Estimates, from a fitted model

# ML-estimated band gap [eV]; ML-estimated Debye temperature θ_D [K]; ML-estimated linear thermal expansion coefficient [×10⁻⁶ K⁻¹]
CsTe5: 0.63 124 28.0
Nb4Li2S11: 1.02 290 15.2
As0.8V1.2O3: 0.88 428 15.3
Ca2BaTeO6: 4.18 437 10.5
Nd3BTeS9: 2.23 253 13.7
Be3Al2Sn6O18: 4.68 587 5.4
ZnRh1.2B10.8H10O24 (space group P2_1/c, no. 14): 3.05 495 17.1
Ca0.91Cu0.09O: 3.37 596 12.5
Cd0.99Ni0.01S: 2.47 214 3.6
Zn2.4Cd1.6Sb3: 0.44 193 14.2
Rb4SnI6: 2.91 106 38.1
Bi2Se2.8Te0.2: 0.38 176 14.9
Li1.63Cu0.37ZnSnS4: 2.15 310 11.6
Cd3AsS4Br: 2.54 205 14.4
CsMg0.19W1.81O6: 3.42 286 12.2
Rb4CoAuO5 (space group P21/m): 1.85 199 24.7
H3HfKO7P2: 6.42 338 18.2
Rb3Hf2P5S18: 2.76 201 18.2
Mn0.9Cu0.1F2: 6.21 389 11.9
Sn0.76Al0.24O2: 4.19 590 4.7
SnH5CI2.2Br0.8N2: 1.77 148 27.6
HfFeSe3: 0.70 202 11.4
Na0.3Li0.7EuH3: 1.53 409 24.6
Bi7Cl11O5: 3.19 182 22.8